Predictions of a model fitted to DFT for real and hypothetical materials.

[ML-r²SCAN] Na3GaF6 in Pmma: elastic shear modulus = 24.6 GPa
[ML-r²SCAN] a-Si0.57Ti0.43ON0.667 (remark: a learned potential made the glass): formation energy per atom = -2.13 eV per atom
[ML-HSE06] MgSiF6 in Fm-3m, vacancy on the fluorine sublattice (remark: further charges may be stable): (0/-1) defect level above the top of the valence band = 7.68 eV
[an ML model of a learned potential] a-Si0.67Y0.33O1.245N0.393: ρ = 3.51 g/cm³
[ML-r²SCAN] Ba3Si4Ag2HgSe13 in Ima2 (remark: without LO-TO splitting): ω_max(Γ) = 481 cm⁻¹
[ML-r2SCAN+rVV10] amorphous 67.7HfO2·29.7SiO2·2.6B2O3 (remark: a learned potential made the glass): Young's modulus E = 112 GPa
[ML-r²SCAN] amorphous Sb51Ge12S37 (remark: a learned potential made the glass): static dielectric constant ε_0 = 26.9
[ML-r2SCAN+rVV10] amorphous 54HfO2·24ZrO2·22SiO2 (remark: a learned potential made the glass): formation energy per atom = -3.53 eV per atom
[ML-r²SCAN] amorphous 84.5SiO2·12.4TiO2·3.1Y2O3 (remark: a learned potential made the glass): formation energy per atom = -3.00 eV per atom
[ML-r2SCAN+rVV10] Tl(0001) on Mo5Si3(101) (W5Si3 structure) (remark: this method failed a lab check): W_sep = 1.74 J/m2
[ML-r2SCAN+U] Mg3TiO4 in I4/mmm, at 300 K: isotopically pure lattice thermal conductivity = 34 W/m·K
[ML-r2SCAN+rVV10] a-As21Se79 (remark: a learned potential made the glass): Young's modulus E = 12.9 GPa
[ML-r²SCAN] Sc2Ni2Ga in C2/m: direction-averaged coefficient of linear thermal expansion (CLTE) at 300 K = 11.8 ppm/K
[ML-r2SCAN+rVV10] La6TeO12 in R-3, (0001) slab: valence band maximum below the vacuum level = 5.68 eV
[ML-r²SCAN] Hf3TiNi4Ge4 in I-42m: formation energy per atom = -0.76 eV per atom
[ML-RPBE] TiSc6Al5 in Immm, (001) slab: RPBE adsorption energy of CO = -2.60 eV